Throughout this document, values are a machine-learned model's estimates of what the named functional would produce, not calculations or measurements. Some random noise has been added.

In the case of zinc at a site normally held by Si at the Si(110) face beneath a layer of Na (remark: an idealized interface), the segregation energy per dopant atom from ML-estimated DFT-r2SCAN is -1.3 eV.
If ML-estimated DFT-r2SCAN is used for one copper atom in an interstitial position sitting between the NbCr2 film and the Si(111) surface (remark: an idealized interface), the resulting minimum segregation energy (interface minus semiconductor interior, at the most favourable site) is about -1.9 eV.
In the case of one aluminum atom in place of a host Si atom sitting between the Fe3Si film and the Si(111) surface (remark: an idealized interface), the interfacial segregation energy from ML-estimated DFT-r2SCAN is -1.62 eV.
Checked the ML-estimated DFT-r2SCAN bulk-to-interface transfer energy (dopant energy at the best interface site minus that in the semiconductor) for a substitutional magnesium atom at the interface between LaGe and Si(100) (remark: an idealized interface) and got -2.26 eV.
